ML-HSE06 predicts that KSrF$_3$ (space group P6$_3$/mmc) has a predicted least direct gap of 7.89 eV.